formula & space group & system & method & remark & result \\
\hline
SrB₆V₄O₂₀ & P1̄ & - & ML-HSE06 & - & ε_∞ 3.33 \\
non-crystalline Ge₂₁As₅₀Te₁₅S₁₄ & - & - & ML-r2SCAN & a learned potential made the glass & dielectric constant κ (static) 17.1 \\
Ba₂Bi & I4/mmm & - & ML-PBEsol with spin–orbit coupling & - & bulk resistivity at room temperature 142 micro-ohm cm \\
Sr₂GeSiAs₄ & I4̄ & Al_Ge defect & ML-r2SCAN with HSE06 band edges & further charges may be stable & (-/0) level relative to the valence band maximum 0.01 eV \\